Estimates, from a fitted model

Columns: ML-estimated mean atomic volume [Å³]; ML-estimated formation enthalpy per atom [eV/atom]; ML-estimated maximum zone-centre phonon frequency [cm^-1]; ML-estimated total thermal conductivity [W/(m K)]
Er6NiS10 [P-1] is 20.9 -2.06 360 1.4
Al₂Sn is 21.7 0.03 264 69
Pb4As2O9 is 16.20 -1.42 851 1.6
K₃TbGe₂O₇ is 16.55 -2.45 841 1.8
Ba₂CoF₂O₆Se₂ is 15.71 -2.20 830 1.2
CsTaP₂ is 31.1 -0.62 480 3.5
Yb₂ZrVSe₃S₂ is 21.5 -1.74 323 1.5
EuGeP₃ is 21.9 -0.68 418 2.7
YRu₂ is 17.71 -0.26 269 14
In₆Br₇ is 32.8 -0.76 138 0.53
Na₆Li₃Ca₂H₁₉N₁₀ is 10.15 -0.50 2860 2.0
Fe₂CN₂O₂ is 11.88 -0.70 1812 6.3
V₂Ni₃PbBr₂O₈ is 14.56 -1.68 857 2.2
Ni₃OsPbO₇ is 10.93 -1.21 728 2.8
BaCa₃TiN₄ is 17.12 -1.28 718 2.3
Ba₁.₂Sr₀.₈YbNbCe₀.₀₁₈O₆.₀₃₆ is 14.40 -3.46 777 2.4
K₃V₆Co₅O₂₄ is 13.55 -2.06 938 2.7
Ni₃K₂P₄O₁₄ is 12.72 -2.25 1189 3.4
Cr₂Sr₄O₇ is 13.51 -2.89 586 3.2
MnGa2H16C4S4O4 is 11.69 -0.58 2720 1.8
TbSi2Se2 [I4/mmm] is 22.2 -1.05 447 9
Na₃Sn₂BrO₇ is 14.07 -1.62 706 1.8
Al₃CoGd₃Si₂ is 19.19 -0.73 366 5.1
Ni₀.₆Ru₀.₄ is 12.12 0.05 265 53
Sr11Re4O24 is 14.10 -2.69 827 1.7
Ca₂B₄Ni₅ is 12.05 -0.38 625 30
Ag₅P₂O₁₂ is 13.28 -0.91 1044 4.3
La₂CuI₃ is 34.8 -1.28 171 2.1
Sr₃GaBiSb₄ is 31.8 -0.81 198 1.2
Mn2CN4 is 11.62 -0.16 2109 5.7
V5CrO10 is 10.07 -2.54 729 3.4
K5GeAs3 is 31.8 -0.54 282 1.0